# ML estimates for known or invented materials (not first-principles results)

crystal & space group & functional & interband contribution to ε$_{2}$ at 3 eV \\
\hline
La4Co2GaGe4 & C2/m & ML-DFT-r2SCAN & 14.3 \\
tetragonal ScMnSi & P4/nmm & ML-DFT-r2SCAN & 11.7 \\
HfZrMoPt & F-43m & ML-DFT-r2SCAN & 18.1 \\
orthorhombic Ba$_{3}$Rh$_{2}$Pa$_{3}$ & Cmcm & ML-DFT-r2SCAN & 11.6 \\
Ti2Sn2PPd & P4mm & ML-DFT-r2SCAN & 17.1 \\
monoclinic Ti$_{8}$Cu$_{3}$Te & C2/m & ML-r2SCAN+rVV10 & 14.5 \\
tetragonal Sr$_{2}$Pd$_{4}$Ga$_{3}$Zn & P-4m2 & ML-DFT-r2SCAN & 5.40 \\
rhombohedral AuSn$_{2}$Bi & R-3m & ML-DFT-r2SCAN & 7.09 \\
monoclinic Zn$_{2}$SbP$_{2}$ & C2/m & ML-DFT-r2SCAN & 15.1 \\
rhombohedral N$_{2}$NiRhGa$_{6}$ & R-3m & ML-DFT-r2SCAN & 11.9 \\
rhombohedral Nb$_{2}$Co$_{3}$Sn$_{2}$ & R3m & ML-DFT-r2SCAN & 26.4 \\
tetragonal SrCu$_{2}$Mn$_{2}$ & P4/nmm & ML-DFT-r2SCAN & 8.1 \\
monoclinic La$_{2}$Nb$_{3}$ReN$_{8}$ & C2/m & ML-DFT-r2SCAN & 10.2 \\
Sc4PtAg3 & P4/mmm & ML-DFT-r2SCAN & 6.70 \\
tetragonal Nb$_{9}$Ir$_{2}$Pd$_{3}$Pt$_{4}$ & P4/mmm & ML-DFT-r2SCAN & 17.2 \\
tetragonal Mg$_{2}$Pd$_{3}$Cu & P4/mmm & ML-DFT-r2SCAN & 8.1 \\